Machine-learning estimates for real and hypothetical materials (not simulated directly)

Calculations on La4Te6S19 (I23) with ML-r2SCAN, quasi-harmonic to first order yield an αV/3 at 300 K (r2SCAN) of 18.1 10⁻⁶/K.
With ML-r2SCAN+U, we obtain for distorted infinite-layer CaFeO2 a direction-averaged coefficient of linear thermal expansion (CLTE) at 300 K of 9.1 10⁻⁶/K.
With ML-r2SCAN, quasi-harmonic to first order, we obtain for CsCdP3O9 (Pnma) an αV/3 at 300 K (r2SCAN) of 12.6 10⁻⁶/K.
Calculations on In3FeO6 (Ia-3) with ML-r2SCAN meta-GGA yield a direction-averaged coefficient of linear thermal expansion (CLTE) at 300 K of 7.0 10⁻⁶/K.
With ML-r2SCAN, quasi-harmonic to first order, we obtain for ruthenium trioxide (Cc) an αV/3 at 300 K (r2SCAN) of 8.6 10⁻⁶/K.
With ML-r2SCAN meta-GGA, we obtain for Bi2CuO6 (P4_2/mnm) a direction-averaged coefficient of linear thermal expansion (CLTE) at 300 K of 7.1 10⁻⁶/K.
Calculations on AgNiAl2S4 (I-4) with ML-r2SCAN, quasi-harmonic to first order yield an αV/3 at 300 K (r2SCAN) of 6.5 10⁻⁶/K.
With ML-r2SCAN, quasi-harmonic to first order, we obtain for Ca2PtO4 (P21/c) an αV/3 at 300 K (r2SCAN) of 9.1 10⁻⁶/K.
With ML-r2SCAN, quasi-harmonic to first order, we obtain for La4CoNi (Pmc2_1) an αV/3 at 300 K (r2SCAN) of 9.0 10⁻⁶/K.
Calculations on BiZr3Te2 (Immm) with ML-r2SCAN+rVV10, quasi-harmonic to first order yield an αV/3 at 300 K (r2SCAN) of 11.2 10⁻⁶/K.
Calculations on BaAg2SiSe4 (I222) with ML-r2SCAN, quasi-harmonic to first order yield an αV/3 at 300 K (r2SCAN) of 15.2 10⁻⁶/K.
Calculations on SrNb8O14 (Pbam) with ML-r2SCAN, quasi-harmonic to first order yield an αV/3 at 300 K (r2SCAN) of 6.5 10⁻⁶/K.
Calculations on Sn13V3 (P4/mmm) with ML-r2SCAN, quasi-harmonic to first order yield an αV/3 at 300 K (r2SCAN) of 16.1 10⁻⁶/K.
With ML-r2SCAN, quasi-harmonic to first order, we obtain for Hf4Sn2N3 (C2/m) an αV/3 at 300 K (r2SCAN) of 8.2 10⁻⁶/K.
With ML-r2SCAN meta-GGA, we obtain for Ca21Si48Ni4Pt5 (I-4m2) a direction-averaged coefficient of linear thermal expansion (CLTE) at 300 K of 11.0 10⁻⁶/K.
With ML-r2SCAN meta-GGA, we obtain for Pt4Se (P-42_1c) a direction-averaged coefficient of linear thermal expansion (CLTE) at 300 K of 10.7 10⁻⁶/K.
With ML-r2SCAN meta-GGA, we obtain for NaSrAsO4 (P61) a direction-averaged coefficient of linear thermal expansion (CLTE) at 300 K of 14.4 10⁻⁶/K.
With ML-r2SCAN meta-GGA, we obtain for USiBIr3 (R3) a direction-averaged coefficient of linear thermal expansion (CLTE) at 300 K of 6.2 10⁻⁶/K.
With ML-r2SCAN, quasi-harmonic to first order, we obtain for FrNp2F8 (C2/m) an αV/3 at 300 K (r2SCAN) of 17.8 10⁻⁶/K.
With ML-r2SCAN+rVV10, we obtain for Sc7Pt2S2 (Imm2) a direction-averaged coefficient of linear thermal expansion (CLTE) at 300 K of 11.0 10⁻⁶/K.
Calculations on Y4Hf4PdC5 (R3m) with ML-r2SCAN meta-GGA yield a direction-averaged coefficient of linear thermal expansion (CLTE) at 300 K of 6.8 10⁻⁶/K.
With ML-r2SCAN meta-GGA, we obtain for Mg8Cd2As6O19 (P-1) a direction-averaged coefficient of linear thermal expansion (CLTE) at 300 K of 7.6 10⁻⁶/K.
With ML-r2SCAN, quasi-harmonic to first order, we obtain for Cu2GeO4 (I41/amd) an αV/3 at 300 K (r2SCAN) of 8.5 10⁻⁶/K.
With ML-r2SCAN meta-GGA, we obtain for Mn2AlGe2 (Cm) a direction-averaged coefficient of linear thermal expansion (CLTE) at 300 K of 18.5 10⁻⁶/K.